Predictions of a model fitted to DFT for materials that may not exist.

We ran ML-DFT-r2SCAN on the interchange of one Ga atom and one Pt atom in orthorhombic PtGa2 (Immm) (charge: 0) and found that its swap energy ΔE_swap for two nearby atoms is 1.6 eV.
We ran ML-r²SCAN+rVV10 on KAgF4 (I4/mcm) and found that its heat of formation is -2.0 eV atom⁻¹.
When hexagonal NdCo4B (P6/mmm) is calculated with ML-DFT-PBEsol, the bulk modulus B is 177 GPa.
When TiP (P63/mmc) is calculated with ML-DFT-r2SCAN (remark: without LO-TO splitting), the highest phonon wavenumber at q = 0 (without LO–TO splitting) is 411 1/cm.
When the (100) surface of La2Mg2AlSe (P-1) is calculated with ML-DFT-r2SCAN, the surface energy σ is 0.7 J/m².
When amorphous Si53Al24B18Zr5 oxynitride with 26% N is calculated with ML-DFT-r2SCAN (remark: a learned potential made the glass), the static k value is 6.2.
When In2SiTe (I-42d) is calculated with ML-r²SCAN+rVV10 (remark: without LO-TO splitting), the highest phonon wavenumber at q = 0 (without LO–TO splitting) is 373 1/cm.
We ran ML-r²SCAN+U and HSE06 on Ca2Cl3F (C2/c) and found that its total (electronic + ionic) dielectric constant is 8.
We ran ML-DFT-r2SCAN on tetragonal CuMg2F6 (P42/mnm) and found that its heat of formation is -3.1 eV atom⁻¹.
We ran ML-r²SCAN+rVV10 with HSE06 band edges on monolayer Bi2Te3 on Ir(111) (remark: this method failed a lab check) and found that its n-type Schottky barrier is -0.6 eV.
We ran ML-DFT-r2SCAN on orthorhombic Sr6Mn3Zn18Ru8 (I212121) and found that its heat of formation is -0.2 eV atom⁻¹.
We ran ML-r²SCAN+rVV10 on a-Sc2O3-Ta2O5 (molar ratio 56:44) (remark: a learned potential made the glass) and found that its E-modulus is 119 GPa.